Machine-learning estimates for materials that may not exist (not simulated directly)

ML-r2SCAN meta-GGA run on Zr3Pd4Bi4 (P-43m) finished: electronic permittivity = 21.7